Estimated by a model fitted to DFT

At the ML-estimated HSE06 level, interstitial O and one Zn atom in place of a host W atom side by side in 2H-WSe2 in P63/mmc (remark: shallow levels aren't counted) shows a transition level above valence band (0/-1) of 0.52 eV.